Approximate values: calculated results with some random noise added.

Within approximate DFT-r2SCAN, the ε(+3/+1) − E_v for C on O's site next to interstitial H in monoclinic HfO2 (P21/c) comes to about 1.73 eV.
Modelling an Y–Si defect pair (Y_Hf–Si_Hf) in o-hafnium dioxide (Pca2_1) with approximate PBE0, one finds that the binding energy E_b (positive if bound) for (Si_Hf-Y_Hf)^{-1} from Si_Hf^{0} + Y_Hf^{-1} is about -0.03 eV.
Within the approximate DFT-r2SCAN approximation, the E(impurity at interface) − E(impurity in bulk Si) for Tl_Ge or Tl_Si at the Ge/Si(110) interface (1.59·10¹⁴ at./cm²) takes the value about -0.26 eV.
If approximate DFT-HSE06 is used for H at an interstitial site (H_i) in rhombohedral perovskite lanthanum aluminum oxide, the resulting metastable E_c − ε(0/−1) is about 2.15 eV.
